{"compound": "PdAl2W3Si3(120) slab", "space_group": "C2", "method": "ML-r²SCAN", "γ_surf [J/m2]": 2.2}
{"compound": "crystalline Ta3Mg on amorphous HfSiO4", "method": "ML-r²SCAN", "remark": "a learned potential made the glass; this method failed a lab check", "EWF [eV]": 3.9}